Hf₃Au₂Ag (C2/m); ML-r2SCAN; bare plasma frequency ωpl: 3.19 eV
Y₃Zr₂Ti₂Fe₈Sn (Pmm2); ML-r2SCAN; bare plasma frequency ωpl: 2.21 eV
RhTi₂Co₃ (P4/mmm); ML-r2SCAN; bare plasma frequency ωpl: 3.30 eV
Mn₃Co₃Te₈ (R-3m); ML-r2SCAN; bare plasma frequency ωpl: 2.28 eV
ScTaTi₉In₄C₇ (P4mm); ML-r2SCAN; bare plasma frequency ωpl: 3.15 eV
Te6AsPd10W (P-31m); ML-r2SCAN; bare plasma frequency ωpl: 3.12 eV
Mn₁₀GeNi₃ (Fm-3m); ML-r2SCAN; bare plasma frequency ωpl: 2.15 eV
Ta₄Ru₅Ge (Fm-3); ML-r2SCAN; bare plasma frequency ωpl: 2.85 eV
Nb₆Fe₁₆Ge₇ (Fm-3m); ML-r2SCAN; bare plasma frequency ωpl: 1.71 eV
In3Ir2Al7 (C2/c); ML-r2SCAN; bare plasma frequency ωpl: 3.19 eV
Ca₁₅Y₂₄Pb₅Se₄ (C2/m); ML-r²SCAN+rVV10; bare plasma frequency ωpl: 1.24 eV
Ni31Ga (I4/mmm); ML-r2SCAN; bare plasma frequency ωpl: 5.46 eV